Estimated by a model fitted to DFT

We ran ML-predicted HSE06 on Si substituting for Hf beside Na on the Hf site in polar orthorhombic HfO2 (Pca21) and found that its neutral-state association energy is 1.49 eV.
We ran ML-estimated HSE06 on Sn on the Mo sublattice next to one O atom in place of a host S atom in 2H-MoS2 (P63/mmc) and found that its binding energy (positive if they attract) (O_S(0) + Sn_Mo(0) → O_S–Sn_Mo(0)) is 0.25 eV.
We ran surrogate HSE06 on Mo at a site normally held by Hf with a vacancy left by a missing Hf atom as its nearest neighbour in hafnon (HfSiO4) and found that its binding energy (positive if they attract) (between neutral defects) is 3.8 eV.
We ran estimated HSE06 on substitutional P on the Si site directly beside a single Pd atom replacing Si in silicon and found that its binding energy (positive if they attract) (Fermi level at mid-gap) is 0.56 eV.
When the nearest-neighbour configuration of substitutional Si on the N site and one Ge atom in place of a host Al atom in wurtzite AlN is calculated with estimated HSE06, the binding energy of the pair in charge state -2 is 0.82 eV.
We ran estimated HSE06 on Li occupying one Ga site as a nearest neighbour of Mo substituting for Ga in β-Ga2O3 and found that its binding energy (positive if they attract) (Li_Ga(-2) + Mo_Ga(0) → Li_Ga–Mo_Ga(-2)) is 0.11 eV.
When S on O's site next to interstitial Co in bixbyite In2O3 is calculated with ML-estimated HSE06, the pair binding energy at total charge +1 is 0.06 eV.
When the Hf_Si-V_Si pair in sinoite (Si2N2O) is calculated with ML-predicted HSE06, the complex binding energy with E_F at mid-gap is 1.55 eV.
We ran surrogate HSE06 on the C_N-La_Ga pair in wurtzite GaN (P63mc) and found that its binding energy for C_N(+1) + La_Ga(+1) + h⁺ → C_N–La_Ga(+3) is 1.32 eV.
We ran estimated HSE06 on a missing O atom next to a Li interstitial in bixbyite Sc2O3 and found that its charge-conserving binding energy for v_O(-1) + Li_i(+1) → v_O–Li_i(0) is 1.2 eV.
We ran ML-HSE06 on a complex of Ga at a Ti site and Lu substituting for Ti in rutile TiO2 and found that its equilibrium binding energy at mid-gap is -0.01 eV.
We ran ML-predicted HSE06 on the Zn_Ge substitutional defect and a single P atom replacing Ge side by side in diamond-cubic Ge and found that its charge-conserving binding energy for P_Ge(+1) + Zn_Ge(-2) → P_Ge–Zn_Ge(-1) is 0.9 eV.
We ran ML-predicted HSE06 on the Si_As-Te_As pair in zinc-blende GaAs (F-43m) and found that its Fermi-level-dependent binding energy at the conduction band's bottom is 0.28 eV.
We ran ML-HSE06 on As on O's site next to Ge on Si's site in α-quartz SiO2 and found that its binding energy (Fermi level at the valence band's top) is 2.19 eV.
We ran surrogate HSE06 on a Be_i interstitial beside In in place of one Al atom in θ-Al2O3 and found that its energy lowering upon pairing, In_Al(0) + Be_i(+2) → In_Al–Be_i(+2) is 0.08 eV.
When P on Hf's site next to W on Hf's site in Hf0.5Zr0.5O2 in hafnia's polar orthorhombic form, with Hf and Zr in alternate (001) planes is calculated with estimated HSE06, the binding energy (positive if they attract) (P_Hf(+1) + W_Hf(+2) → P_Hf–W_Hf(+3)) is 0.5 eV.
When a nearest-neighbor pair of a Ge atom occupying a Zr site and Ba in place of one Zr atom in monoclinic ZrO2 is calculated with ML-HSE06, the fixed-charge binding energy for Ba_Zr(+1) + Ge_Zr(0) → Ba_Zr–Ge_Zr(+1) is 1.41 eV.
When the Cl_O-Cl_i pair in cuprite Cu2O is calculated with ML-HSE06, the pair binding energy (Cl_O(-1) + Cl_i(-1) → Cl_O–Cl_i(-2)) is -0.11 eV.
When niobium replacing a gallium atom next to phosphorus at an oxygen site in crystalline InGaZnO4, with Ga and Zn ordered in rows is calculated with estimated HSE06, the binding energy (positive if they attract) (Fermi level at the conduction band's bottom) is 1.05 eV.
When a nearest-neighbor pair of Ga replacing a Ge atom and B on the Si site in SiGe, ordered as zinc blende (the real alloy is random) is calculated with surrogate HSE06, the binding energy of the complex formed via B_Si(-1) + Ga_Ge(-1) → B_Si–Ga_Ge(-2) is -0.5 eV.
When the nearest-neighbour pair of Se substituting for O and the O monovacancy in rock-salt MgO is calculated with estimated HSE06, the energy gain upon Se_O(0) + v_O(+2) → Se_O–v_O(+2) is 0.8 eV.
When interstitial O and an empty In lattice site side by side in zinc-blende InP is calculated with ML-predicted HSE06, the complex binding energy for total charge 0 is 1 eV.
When Si on the O sublattice and the Re-on-Zr substitution on neighbouring sites in ZrSiO4 (I41/amd) is calculated with estimated HSE06, the association energy for Re_Zr(+1) + Si_O(+4) → Re_Zr–Si_O(+5) is 0.02 eV.
When the Fe interstitial in the first coordination shell of one Fe atom in an interstitial position in diamond is calculated with ML-estimated HSE06, the binding energy at E_F = the valence band's top is -1.2 eV.
When Be substituting for Y with the Y vacancy as its nearest neighbour in cubic Y2O3 is calculated with ML-estimated HSE06, the binding energy of the neutral pair is 1.45 eV.
When the In_Zn-Mn_i complex in wurtzite ZnO (P63mc) is calculated with ML-predicted HSE06, the Fermi-level-dependent binding energy at the conduction band's bottom is 0.12 eV.
When Be at an interstitial site adjacent to La substituting for Ca in fluorite CaF2 is calculated with surrogate HSE06, the energy released by the reaction La_Ca(0) + Be_i(0) + e⁻ → La_Ca–Be_i(-1) is 0.42 eV.
When the Fe_i-Ni_i complex in 4H-SiC is calculated with ML-predicted HSE06, the complex binding energy, Fe_i(+1) + Ni_i(+1) → Fe_i–Ni_i(+2) is 0.14 eV.
We ran ML-estimated HSE06 on Sn on La's site next to interstitial H in rhombohedral LaAlO3 (R-3c) and found that its binding energy (positive if they attract) (Sn_La(+1) + H_i(+1) → Sn_La–H_i(+2)) is 0.43 eV.
When substitutional Mn on the Ga site with substitutional Ag on the Ga site as its nearest neighbour in zinc-blende GaSb (F-43m) is calculated with ML-predicted HSE06, the binding energy evaluated at the valence band's top is 0.16 eV.
When a complex of the P-on-Si substitution and Zr at a site normally held by Si at nearest-neighbour separation in β-Si3N4 is calculated with ML-HSE06, the neutral-state association energy is 1.32 eV.
We ran ML-predicted HSE06 on Ag on Zn's site next to Ga on Te's site in cubic ZnTe and found that its binding energy (attraction positive) for Ag_Zn(-1) + Ga_Te(-1) → Ag_Zn–Ga_Te(-2) is -0.23 eV.